Output of a DFT surrogate

ML-r²SCAN+rVV10 run on Sb₂Se₂S in bilayer form (remark: this method failed a lab check) finished: work of separation = 0.297 J/m²
ML-r²SCAN+rVV10 run on VTcS₄ in bilayer form (remark: this method failed a lab check) finished: work of separation = 0.355 J/m²
ML-r²SCAN+rVV10 run on NbRhCl₄ in bilayer form (remark: this method failed a lab check) finished: work of separation = 0.235 J/m²
ML-r²SCAN+rVV10 run on GaGeSe in bilayer form (remark: this method failed a lab check) finished: work of separation = 0.251 J/m²
ML-r²SCAN+rVV10 run on ScCuP₂Se₆ in bilayer form (remark: this method failed a lab check) finished: work of separation = 0.265 J/m²
ML-r²SCAN+rVV10 run on bilayer Nb2AgSe4 (remark: this method failed a lab check) finished: work of separation = 0.413 J/m²
ML-r²SCAN+rVV10 run on bilayer WAg2S4 (remark: this method failed a lab check) finished: work of separation = 0.235 J/m²
ML-r²SCAN+rVV10 run on TaFeTe₅ in bilayer form (remark: this method failed a lab check) finished: work of separation = 0.352 J/m²